Estimates, from a fitted model

Table. ML-estimated atomic volume Ω [Å³ per atom].
SrSe2WO8 14.51
BaSr₂Fe₄RuO₁₁ 13.43
Bi₂Pt₃O₂ (I2₁3, #199) 17.71
H5SnC4Se2Br 15.94
Tm₄Be₃Zn₉Si₃Te₂₄ 28.0
Cs₂TlFe₃P₆ 23.9
Sr₂Ga₂H₂OCl₁₀ (Cmce, #64) 22.7
ScCaW₂O₈ 12.15
LuAlCu2 (Fm-3m) 15.98
AgGaSiS₄ 21.4
RbSbOF₄ 16.53
BaCaF₄ (I4/mcm, #140) 16.43
SrCaTb2O5 (Pnma) 14.78
Ce3Sb5Ni6 19.26
barium cuprate 16.12